## FeTiN2 in R-3m, Fe and Ti on each other's sites, charge: 0
ML-r2SCAN meta-GGA results
formation energy of a close antisite pair: 0.7 eV

## manganese gallium nitride (Mn3GaN) in Cmcm, #63, Ga_Mn + Mn_Ga antisite pair, charge: 0
ML-r2SCAN meta-GGA results
formation energy of a close antisite pair: 1.8 eV

## intermetallic ZrRuGa2 in Pnma, #62, Ga_Ru + Ru_Ga antisite pair, charge: 0
ML-r2SCAN meta-GGA results
formation energy of a close antisite pair: 1.4 eV

## ditin trioxide (Sn2O3) in C2/m, #12, Sn_O + O_Sn antisite pair, charge: 0
ML-r2SCAN meta-GGA results
formation energy of a close antisite pair: 7.2 eV

## aluminium nitride (AlN) in P63mc, #186, Al_N + N_Al antisite pair, charge: 0
ML-r2SCAN meta-GGA results
formation energy of a close antisite pair: 14.9 eV

## Fe6Co7 in R-3m, Co and Fe on each other's sites, charge: 0
ML-r2SCAN meta-GGA results
formation energy of a close antisite pair: 0.0 eV

## intermetallic FeIr in P4/mmm, #123, Ir_Fe + Fe_Ir antisite pair, charge: 0
ML-r2SCAN meta-GGA results
formation energy of a close antisite pair: 0.7 eV

## strontium actinium gallium oxide (Sr2AcGaO5) in P-4, #81, Ga_Ac + Ac_Ga antisite pair, charge: 0
ML-r2SCAN meta-GGA results
formation energy of a close antisite pair: 3.6 eV

## cadmium diarsenide (CdAs2) in P43212, #96, As_Cd + Cd_As antisite pair, charge: 0
ML-r2SCAN meta-GGA results
formation energy of a close antisite pair: 2.3 eV

## Ge3Si in P-4m2, #115, Ge_Si + Si_Ge antisite pair, charge: 0
ML-r2SCAN meta-GGA results
formation energy of a close antisite pair: -0.1 eV

## PbSn2GeTe4 in Pm, Pb and Te on each other's sites, charge: 0
ML-r²SCAN+rVV10 results
formation energy of a close antisite pair: 1.4 eV

## zirconium chromium phosphide (ZrCr5P3) in P21/m, #11, Cr_Zr + Zr_Cr antisite pair, charge: 0
ML-r2SCAN meta-GGA results
formation energy of a close antisite pair: 2.0 eV